Calculated results with some random noise added

monoclinic HfO2 [P21/c], substitutional Sr on the Hf sublattice paired with Ti replacing a Hf atom; approximate HSE06; binding energy (positive if they attract) (Sr_Hf(-2) + Ti_Hf(0) → Sr_Hf–Ti_Hf(-2)) 0.63 eV
Al2O3 [C2/m], Zr(i), q = +2, θ-phase; approximate r2SCAN; activation energy for migration (along [0 0 1]) 2.32 eV